Estimated by a model fitted to DFT

formula & symmetry & system & method & remark & (3−/4−) CTL above the VBM [eV] \\
\hline
HfO2 & Pca21 & As on O's site next to interstitial Co & ML-HSE06 & shallow levels aren't counted & 5.98 \\